Estimated by a model fitted to DFT

[ML-predicted r²SCAN+rVV10] P42/mnm MoO2(100) on Pm-3m Pd3Sn(111): work of separation W_sep = 1.1 J/m2
[ML-predicted r²SCAN+rVV10] I4/mmm TiH2(101)/Fm-3m PbS(111) (remark: this method failed a lab check: work of separation): work of separation W_sep = 0.54 J/m2